Properties predicted by machine learning for possibly hypothetical materials (not simulated directly)

Ca8As5Br in I-4
functional: ML-r2SCAN+SOC
conduction-band spin splitting Δc: 0.1 meV

Li₃AsP₂O₉ in F4̄3m
functional: ML-r2SCAN+SOC
conduction-band spin splitting Δc: 0.0 meV

Na₆WN₄ in P4₂/nmc
functional: ML-r2SCAN+SOC
conduction-band spin splitting Δc: 0.0 meV

Cs₂CeCl₄F₂ in I4/mmm
functional: ML-r2SCAN+SOC
conduction-band spin splitting Δc: 0.0 meV

Ta3SeCl7 in P3m1
functional: ML-r2SCAN+SOC
conduction-band spin splitting Δc: 9.4 meV

Na₄YTlBi₂F₁₆ in Fmmm
functional: ML-r2SCAN+SOC
conduction-band spin splitting Δc: 0.0 meV

CsLiMgH₄ in Cm
functional: ML-r2SCAN+SOC
conduction-band spin splitting Δc: 0.3 meV

BaYErO₄ in P6̄2c
functional: ML-r2SCAN+SOC
conduction-band spin splitting Δc: 0.0 meV

CdBe₃Se₄ in R3m
functional: ML-r2SCAN+SOC
conduction-band spin splitting Δc: 0.0 meV

BScTe₂Se in P2₁/m
functional: ML-r2SCAN+SOC
conduction-band spin splitting Δc: 0.0 meV

Ca₄SnAs₄ in P4̄2₁c
functional: ML-r2SCAN+SOC
conduction-band spin splitting Δc: 0.0 meV

C7H12InNO6 in P-1
functional: ML-r2SCAN+SOC
conduction-band spin splitting Δc: 0.0 meV